IrSn/aluminum phosphide (001) / ML-DFT (r2SCAN) / interface energy E_int: 0.84 J m-2
Zr₅Si₃/zinc telluride (110) / ML-DFT (r2SCAN) / interface energy E_int: 0.65 J m-2
RhPb₂/AlGaAs₂(001) / ML-DFT (r2SCAN) / interface energy E_int: 0.67 J m-2
ZrIr2 on BeTe(110) / ML-DFT (r2SCAN) / interface energy E_int: 0.87 J m-2
lanthanum monosilicide/diamond(111) / ML-DFT (r2SCAN) / interface energy E_int: 3.02 J m-2
gadolinium diboride/cadmium telluride (001) / ML-DFT (r2SCAN) / interface energy E_int: 0.13 J m-2
ScNi/gallium nitride (101̄0) / ML-DFT (r2SCAN) / interface energy E_int: -0.69 J m-2
rhodium silicide/4H-SiC(0001̄) / ML-DFT (r2SCAN) / interface energy E_int: 1.76 J m-2
LaPd₅/InGaAs₂(001) / ML-DFT (r2SCAN) / interface energy E_int: -0.17 J m-2
NbNi₃/aluminum nitride (0001) / ML-DFT (r2SCAN) / interface energy E_int: 2.43 J m-2
gadolinium disilicide/gallium arsenide (001) / ML-DFT (r2SCAN) / interface energy E_int: -0.47 J m-2
MgIr₂/SiGe(110) / ML-DFT (r2SCAN) / interface energy E_int: -0.17 J m-2